| formula | functional | work of adhesion W_adh for rigid separation [J/m²] |
|---|---|---|
| ML ZrSe2 on a Tl(10-10) electrode | ML-r²SCAN+rVV10 | 0.5 |
| ML PbI2 on a Hf(10-10) electrode | ML-r²SCAN+rVV10 | 2.4 |
| monolayer BiOBr on NbC(100) | ML-r²SCAN+rVV10 | 0.5 |
| ML MoSe2 on a Ti(10-10) electrode | ML-r²SCAN+rVV10 | 2.8 |
| ML SnSe2 on a Pt(100) electrode | ML-r²SCAN+rVV10 | 3.2 |
| ML antimonene on a Bi(0001) electrode | ML-r²SCAN+rVV10 | 0.3 |
| monolayer α-In2Se3 (octahedral In down) on Ti2CCl2 | ML-r²SCAN+rVV10 | 0.2 |
| ML PbI2 on a TiN(110) electrode | ML-r²SCAN+rVV10 | 1.6 |
| monolayer WSe2 on TiS2 | ML-r²SCAN+rVV10 | 0.3 |
| monolayer SnSe on Cd(0001) | ML-r²SCAN+rVV10 | 0.6 |
| monolayer MoTe2 on AuAl2(111) | ML-r²SCAN+rVV10 | 0.6 |
| ML MoSSe (S side down) on a ZrC(100) electrode | ML-r²SCAN+rVV10 | 0.6 |
| ML PtS2 on a Mo(110) electrode | ML-r²SCAN+rVV10 | 2.3 |
| monolayer PtSe2 on RuAl(110) | ML-r²SCAN+rVV10 | 1.8 |
| ML ZrSe3 on a Ti2CCl2 electrode | ML-r²SCAN+rVV10 | 0.3 |
| ML WSe2 on a W(100) electrode | ML-r²SCAN+rVV10 | 1.6 |
| ML GaTe on a NiSi2(111) electrode | ML-r²SCAN+rVV10 | 0.3 |
| ML WSi2N4 on a Co(0001) electrode | ML-r²SCAN+rVV10 | 0.5 |
| monolayer ZrNCl on In(101) | ML-r²SCAN+rVV10 | 0.3 |
| monolayer TiS3 on Mo(111) | ML-r²SCAN+rVV10 | 5.4 |
| ML InSe on a Zn(0001) electrode | ML-r²SCAN+rVV10 | 0.3 |
| monolayer SnO on ZrSiTe | ML-r²SCAN+rVV10 | 0.4 |
| ML PdSe2 on a Td-WTe2 electrode | ML-r²SCAN+rVV10 | 0.3 |
| monolayer MoS2 on TiSe2 | ML-r²SCAN+rVV10 | 0.3 |